Surrogate-model predictions

ZrC(100) [Fm-3m]/Pd(111) [Fm-3m] interface by ML-r2SCAN+rVV10 => work of separation 3.2 J/m²
BaNbO3(100) [Pm-3m]/TiAl(101) [P4/mmm] interface by ML-r2SCAN+rVV10 => work of separation 2.24 J/m²
CsF(100) [Fm-3m]/GaSb(110) [F-43m] interface by ML-r2SCAN+rVV10 => work of separation 0.18 J/m²
HgCdTe2(001) [P-4m2] [zincblende (100)]/YF3(010) [Pnma] interface by ML-r2SCAN+rVV10 => work of separation 0.24 J/m²
NiMnSb(111) [F-43m]/Os(0001) [P63/mmc] interface by ML-r2SCAN+rVV10 => work of separation 4.13 J/m²
I4/mcm Hf2Si(001) on Pm-3m LaMg(100) by ML-r2SCAN+rVV10 => work of separation 2.46 J/m²
ScNiSb(110) [F-43m]/CsICl2(01-12) [R-3m] interface by ML-r2SCAN+rVV10 => work of separation 1.95 J/m²
Fd-3m LuIr2(111) on Pna21 ZnSiN2(100) by ML-r2SCAN+rVV10 (remark: this method failed a lab check: work of separation) => work of separation 2.8 J/m²
Ti3InN(111) [Pm-3m]/Ir2Si(001) [Pnma] interface by ML-r2SCAN+rVV10 => work of separation 4.62 J/m²
WC(10-10) [P-6m2]/Gd2BiO2(001) [I4/mmm] interface by ML-r2SCAN+rVV10 => work of separation 3.29 J/m²
FePt(100) [P4/mmm]/CuInS2(110) [I-42d] interface by ML-r2SCAN+rVV10 (remark: this method failed a lab check: work of separation) => work of separation 2.23 J/m²
P42/mnm CoGa3(001) on P63cm YInO3(10-10) by ML-r2SCAN+rVV10 (remark: this method failed a lab check: work of separation) => work of separation 1.9 J/m²
Rh2P(100) [Fm-3m]/ScPt3(110) [Pm-3m] interface by ML-r2SCAN+rVV10 => work of separation 4.11 J/m²
MoO2(001) [P42/mnm]/RbCaF3(100) [Pm-3m] interface by ML-r2SCAN+rVV10 (remark: this method failed a lab check: work of separation) => work of separation 1.13 J/m²
ScB12(111) [Fm-3m]/CaAg(010) [Cmcm] interface by ML-r2SCAN+rVV10 => work of separation 2.96 J/m²
Pb-terminated tetragonal perovskite-type PbTiO3(100)–Sc(0001) interface by ML-r2SCAN+rVV10 (remark: this method failed a lab check: a work of adhesion's change between two substrates) => work of separation 1.9 J/m²
Pnma PdSi(011) on P63/mmc Ti3Al(20-21) by ML-r2SCAN+rVV10 => work of separation 3.29 J/m²
Pt(111) [Fm-3m]/PtGe(011) [Pnma] interface by ML-r2SCAN+rVV10 => work of separation 3.05 J/m²
TaN(10-10) [P-62m]/LaGa2(10-11) [P6/mmm] interface by ML-r2SCAN+rVV10 => work of separation 2.75 J/m²
SrSi6N8(010) [Imm2]/CaMgC2O6(10-14) [R-3] interface by ML-r2SCAN+rVV10 => work of separation 1.64 J/m²
GaN(11-20) [P63mc]/CaO(100) [Fm-3m] interface by ML-r2SCAN+rVV10 => work of separation 0.8 J/m²
NiSi(111) [Pnma]/NiSb(10-11) [P63/mmc] interface by ML-r2SCAN+rVV10 => work of separation 3.14 J/m²
Y2C(0001) [R-3m]/LaH2(111) [Fm-3m] interface by ML-r2SCAN+rVV10 => work of separation 1.41 J/m²
CoPt(100) [P4/mmm]/ThNi2(10-10) [P6/mmm] interface by ML-r2SCAN+rVV10 => work of separation 4.69 J/m²
Cu2SnTe3(010) [Imm2]/InGaO3(0001) [P63/mmc] interface by ML-r2SCAN+rVV10 (remark: this method failed a lab check: work of separation) => work of separation 0.79 J/m²
P4/nmm SrHBr(001) on P4/nmm NdOCl(001) by ML-r2SCAN+rVV10 => work of separation 0.56 J/m²
LaCd(100) [Pm-3m]/Sn(110) [I41/amd] interface by ML-r2SCAN+rVV10 => work of separation 2.22 J/m²
P4/nmm HfSiS(001) on P4/mbm Nb3B2(111) by ML-r2SCAN+rVV10 => work of separation 2.03 J/m²
rhenium diboride-type ReB2(10−10)–Rh(111) interface by ML-r2SCAN+rVV10 (remark: this method has passed no lab check, and failed one on pairs that react) => work of separation 5.2 J/m²
NiSi(011) [Pnma]/Ta3AlC2(0001) [P63/mmc] interface by ML-r2SCAN+rVV10 => work of separation 4.76 J/m²
Bi2GeO5(100) [Cmc21]/Y3TaO7(010) [C2221] interface by ML-r2SCAN+rVV10 => work of separation 1.62 J/m²
ScGe(010) [Cmcm]/InGa3N4(010) [Cm] [wurtzite (11-20)] interface by ML-r2SCAN+rVV10 (remark: this method failed a lab check: work of separation) => work of separation 2.87 J/m²